## CoIr9Sc2 (P4/mmm)
ML-r2SCAN results
normalized volume derivative of the magnetic moment, (V/M)(dM/dV): 1.08

## Cu$_2$NbS$_4$ (copper niobium sulfide) (P$\bar{4}$2m, tetragonal)
ML-r²SCAN+rVV10 results
normalized volume derivative of the magnetic moment, (V/M)(dM/dV): 0.55

## Ta$_2$Nb$_3$Ni$_{15}$O$_{30}$ (tantalum niobium nickel oxide) (P2$_1$2$_1$2$_1$, orthorhombic)
ML-r²SCAN+U results
normalized volume derivative of the magnetic moment, (V/M)(dM/dV): 0.44

## TaIr4B2 (Cmmm)
ML-r2SCAN results
normalized volume derivative of the magnetic moment, (V/M)(dM/dV): 5.53

## CoMn$_4$O$_8$ (cobalt manganese oxide) (R$\bar{3}$m, rhombohedral)
ML-r²SCAN+U results
normalized volume derivative of the magnetic moment, (V/M)(dM/dV): 0.24

## Ge2FeSbS6 (I4/m)
ML-r²SCAN+U results
normalized volume derivative of the magnetic moment, (V/M)(dM/dV): 0.23

## Y$_2$MnPt$_6$ intermetallic (Fm$\bar{3}$m, cubic)
ML-r2SCAN results
normalized volume derivative of the magnetic moment, (V/M)(dM/dV): 0.36

## La$_{21}$Fe$_8$Al$_7$C$_{12}$ (lanthanum iron aluminum carbide) (Fm$\bar{3}$m, cubic)
ML-r2SCAN results
normalized volume derivative of the magnetic moment, (V/M)(dM/dV): 1.83

## Na$_3$Ta$_{10}$Nb$_2$AgMo$_8$ (Pm, monoclinic)
ML-r2SCAN results
normalized volume derivative of the magnetic moment, (V/M)(dM/dV): 3.80

## Ti2NiRu2 (P4/nmm)
ML-r2SCAN results
normalized volume derivative of the magnetic moment, (V/M)(dM/dV): 5.08

## V$_2$MnRh$_3$ intermetallic (P2/m, monoclinic)
ML-r2SCAN results
normalized volume derivative of the magnetic moment, (V/M)(dM/dV): 1.46

## Ba$_2$CrGaF$_8$ (barium chromium gallium fluoride) (C2, monoclinic)
ML-r²SCAN+U results
normalized volume derivative of the magnetic moment, (V/M)(dM/dV): 0.01

## VFeCu5Ni4Ir (R3m)
ML-r2SCAN results
normalized volume derivative of the magnetic moment, (V/M)(dM/dV): 0.85

## Fe5CoSn6 (P2/m)
ML-r2SCAN results
normalized volume derivative of the magnetic moment, (V/M)(dM/dV): 0.92

## Na8TlCu3F24 (R-3m)
ML-r2SCAN results
normalized volume derivative of the magnetic moment, (V/M)(dM/dV): -0.05

## Li2MnCoP3O11 (Pmn21)
ML-r²SCAN+U results
normalized volume derivative of the magnetic moment, (V/M)(dM/dV): 0.04

## SmMnRh$_6$ intermetallic (P4/mmm, tetragonal)
ML-r2SCAN results
remark: 4f moments left out
normalized volume derivative of the magnetic moment, (V/M)(dM/dV): 0.72

## NbCo$_4$Au intermetallic (F$\bar{4}$3m, cubic)
ML-r2SCAN results
normalized volume derivative of the magnetic moment, (V/M)(dM/dV): 1.13

## Nb2Fe3 (I4/mmm)
ML-r2SCAN results
normalized volume derivative of the magnetic moment, (V/M)(dM/dV): 1.58

## Mo2Co5Au (P-6m2)
ML-r2SCAN results
normalized volume derivative of the magnetic moment, (V/M)(dM/dV): 1.82

## Rh$_9$CoSb$_2$ (rhodium cobalt antimonide) (P4/mmm, tetragonal)
ML-r2SCAN results
normalized volume derivative of the magnetic moment, (V/M)(dM/dV): 0.61

## Ti$_2$MnPt$_2$CuMg$_2$ (P$\bar{4}$m2, tetragonal)
ML-r2SCAN results
normalized volume derivative of the magnetic moment, (V/M)(dM/dV): 3.04

## Y$_2$Co$_2$SiC (Immm, orthorhombic)
ML-r2SCAN results
normalized volume derivative of the magnetic moment, (V/M)(dM/dV): 4.63

## Na2Fe9Mo10Rh2O44 (P-1)
ML-r²SCAN+U results
normalized volume derivative of the magnetic moment, (V/M)(dM/dV): 0.01